## triclinic La₂NbVCu₂S₅O₅ (P-1, #2)
ML-r²SCAN results
widest phonon gap: 87 cm-1

## cubic CsXeF₇ (P2₁3, #198)
ML-r²SCAN results
widest phonon gap: 127 cm-1

## monoclinic Zn₂Ge₂SbP₃ (C2, #5)
ML-r²SCAN+rVV10 results
widest phonon gap: 43 cm-1

## MnRh2SnO6 (R3)
ML-r²SCAN+U results
widest phonon gap: 48 cm-1

## triclinic Sr₂Nb₂O₇ (P-1, #2)
ML-r²SCAN results
widest phonon gap: 102 cm-1

## rhombohedral LaCdSbS (R-3m, #166)
ML-r²SCAN+rVV10 results
widest phonon gap: 25 cm-1

## cubic CuBi₅S₈ (F-43m, #216)
ML-r²SCAN results
widest phonon gap: 17 cm-1

## Rb2Ti(PO3)6 (P21/c)
ML-r²SCAN results
widest phonon gap: 108 cm-1

## monoclinic MnIn₂Ti₂S₆ (C2/m, #12)
ML-r²SCAN results
widest phonon gap: 0 cm-1

## orthorhombic Na₂LiGaAs₂ (Cmce, #64)
ML-r²SCAN results
widest phonon gap: 42 cm-1

## monoclinic Sr₃HfRhO₆ (C2/c, #15)
ML-r²SCAN results
widest phonon gap: 13 cm-1

## triclinic NaLi₃V₄Te₈S₂₄ (P-1, #2)
ML-r²SCAN results
widest phonon gap: 20 cm-1

## orthorhombic Cu₂CrF₆ (Pnnm, #58)
ML-r²SCAN results
widest phonon gap: 22 cm-1

## tetragonal MgZn₃Te₄ (I-42m, #121)
ML-r²SCAN+rVV10 results
widest phonon gap: 74 cm-1

## tetragonal BaMnGe (P4/nmm, #129)
ML-r²SCAN results
widest phonon gap: 3 cm-1

## triclinic Li₈PO₆ (P-1, #2)
ML-r²SCAN results
widest phonon gap: 92 cm-1